Neural-network predictions for real and hypothetical materials

Crystal, Functional, Remark, Electron barrier from the first layer into the second [eV]
"interface of AlGaAs (81.25% Al) with aluminum arsenide, pseudomorphic on GaAs(110)", ML-HSE06 + spin-orbit coupling, this method failed a lab check, -0.11
"interface of In0.375Ga0.625As0.4375Sb0.5625 with Zn0.75Cd0.25Se0.1875Te0.8125, pseudomorphic on InP(001)", ML-HSE06 + spin-orbit coupling, this method failed a lab check, 0.63
InAs0.9375Sb0.0625/GaAs0.625Sb0.375 on GaSb(110), ML-HSE06 + spin-orbit coupling, this method failed a lab check, 0.13
"interface of GaPSb (25% Sb) with Hg0.5Zn0.5S0.625Se0.375, pseudomorphic on InP(001)", ML-HSE06 + spin-orbit coupling, this method failed a lab check, -0.72
"interface of InGaAs (75% In) with In0.9375Al0.0625As0.625P0.375, pseudomorphic on InP(001)", ML-HSE06 + spin-orbit coupling, this method failed a lab check, 0.21
"interface of In0.3125Ga0.6875As0.25Sb0.75 with AlGaSb (75% Al), pseudomorphic on InAs0.5625Sb0.4375(001)", ML-HSE06 + spin-orbit coupling, this method failed a lab check, 0.92
"interface of In0.5625Al0.1875Ga0.25As with Zn0.5625Mg0.4375S0.3125Se0.6875, pseudomorphic on Zn0.875Cd0.125Se(001)", ML-HSE06 + spin-orbit coupling, this method failed a lab check, 0.52
"interface of InAlP (25% In) with In0.0625Al0.9375As0.6875P0.3125, pseudomorphic on GaAs(110)", ML-HSE06 + spin-orbit coupling, this method failed a lab check, 0.05
Al0.375Ga0.625P/InP on GaP(001), ML-HSE06 + spin-orbit coupling, this method failed a lab check, -0.33
"interface of GaAsSb (6.25% Sb) with In0.375Al0.625As0.4375P0.5625, pseudomorphic on InP(001)", ML-HSE06 + spin-orbit coupling, this method failed a lab check, 0.49
"interface of Al0.5625Ga0.4375As0.1875P0.8125 with gallium phosphide, pseudomorphic on GaAs(001)", ML-HSE06 + spin-orbit coupling, this method failed a lab check, 0.07
"interface of InAsP (18.75% P) with ZnCdSe (50% Zn), pseudomorphic on Zn0.25Cd0.75Se(001)", ML-HSE06 + spin-orbit coupling, this method failed a lab check, 0.38